A fitted model's guesses for materials that may not exist:

| Formula | Space group | System | Method | Remark | Result |
|---|---|---|---|---|---|
| triclinic Ti5Pb5O14 | P1 | Br_O | ML-r²SCAN with HSE06 band edges | further charges may be stable | transition level ε(+/0) measured from the VBM 0.80 eV |
| tetragonal Cd2MgTe2Se | P-42m | (110) slab, from the bulk band edges | ML-HSE | - | ionisation energy 6.06 eV |
| hexagonal aluminum | P63/mmc | Rh at infinite dilution | ML-r²SCAN | - | enthalpy of dissolution of the solute from its elemental form -2.20 eV |
| amorphous Si43S24Se33 | - | - | ML-r²SCAN+rVV10 | a learned potential made the glass | density 2.70 g/cm^3 |
| tetragonal IrCaTeO6 | P4122 | - | ML-r²SCAN | - | effective mass of electrons 13.3 m_e |
| cubic Ga26InN27 | Fm-3m | (100) slab | ML-r²SCAN | - | ionisation energy 4.74 eV |
| trigonal strontium hexafluorotitanate | P-31c | (11-22) slab, from the bulk band edges | ML-r²SCAN | - | ionisation energy 10.07 eV |
| non-crystalline Ga41Nb25Te34 | - | - | ML-r²SCAN with HSE06's shift | a learned potential made the glass; this method failed a lab check | predicted Eg (Tauc) 1.46 eV |
| Sr5Pb3Zr8O24 | Pmc21 | - | ML-r²SCAN | - | average lattice thermal conductivity κL at 300 K without isotope scattering (Boltzmann transport equation, r2SCAN) 1.31 W/(m K) |
| monoclinic MoPO4·H2O | C2/c | - | ML-r²SCANh | - | ion-clamped dielectric constant 3.16 |
| Fm-3m Al(111) on F-43m GaAs(111)B | - | - | ML-r²SCAN+rVV10 | this method failed a lab check | work of interfacial separation 1.33 J m⁻² |
| monoclinic Ce3Na2RbTeAs2Se3 | C2 | - | ML-r²SCAN+rVV10 | - | effective mass of electrons 29 m_e |
| hexagonal Cd3Au | P63/mmc | - | ML-r²SCAN+rVV10 | - | shear elastic modulus 24.4 GPa |
| cubic InV3 | Pm-3n | (110) slab | ML-GGA-PBEsol | - | γ_surf 2.24 J m⁻² |
| rhombohedral Au2Sr3 | R-3 | strontium vacancy diffusion, path: the easiest | ML-r²SCAN on a learned potential's paths | - | diffusion energy barrier 0.53 eV |
| orthorhombic magnesium metasilicate | Cmcm | H_i | ML-HSE | further charges may be stable | transition level ε(+/0) measured from the VBM 5.37 eV |
| hexagonal MoGaO2 | P-6m2 | - | ML-r²SCAN | - | ħω_p (r²SCAN) 5.75 eV |
| HfN(100)/1L Sb2Te3 contact | - | - | ML-r²SCAN+rVV10 | - | Wad (unrelaxed) 1.57 J m⁻² |
| non-crystalline 69Ta2O5–19Ga2O3–12La2O3 (mol%) | - | - | ML-r²SCAN with HSE06's shift | a learned potential made the glass; this method failed a lab check | predicted Eg (Tauc) 4.82 eV |
| hexagonal scandium | P63/mmc | Ti at infinite dilution | ML-r²SCAN | - | enthalpy of dissolution of the solute from its elemental form 0.48 eV |
| PbTi7O16 | P-62c | (10-10) surface, from the bulk band edges | ML-HSE | - | ionisation energy 8.33 eV |
| InGaAs (In content 50%)/Al0.125Ga0.875As0.625Sb0.375 interface on Ge(110) | - | - | ML-HSE06 + spin-orbit coupling | this method failed a lab check | barrier height for holes going from In0.5Ga0.5As to Al0.125Ga0.875As0.625Sb0.375 -0.28 eV |
| largely disordered IrSr/a-ZrO2, with 7 O/nm² at the interface | - | - | ML-r²SCAN | a learned potential made the glass | W_sep (unrelaxed) 3.13 J m⁻² |
| largely disordered MoSr/a-HfO2, with 2 O/nm² at the interface | - | - | ML-r²SCAN | a learned potential made the glass; this method failed a lab check | effective workfunction Φ_eff 3.32 eV |
| Al2TeS2 | I41md | S vacancy | ML-HSE | further charges may be stable | transition level ε(0/-) measured from the VBM 2.68 eV |
| alpha-sodium disilicate | - | (001) slab | ML-r²SCAN | - | ionisation energy 5.53 eV |
| MnSe | P63mc | Se migration by the interstitial mechanism, path: the easiest | ML-r²SCAN on a learned potential's paths | - | diffusion energy barrier 0.41 eV |
| ZrZnSc(PO4)3 | R3c | - | ML-r²SCAN | - | effective mass of electrons 7.8 m_e |
| hexagonal Al3CuRh2Ti3 | P-62m | - | ML-r²SCAN | - | predicted VBM–CBM gap 0.00 eV |
| tetragonal SnRb2Cl4 | I4/mmm | - | ML-r²SCAN+rVV10 | - | hole mass 0.236 m_e |
| hexagonal indium phosphide | P63mc | Ni_In | ML-HSE | further charges may be stable | transition level ε(0/-) measured from the VBM 0.32 eV |
| monoclinic VCaSi2O6 | C2/c | (110) slab | ML-r²SCAN+U | - | ionisation energy 4.20 eV |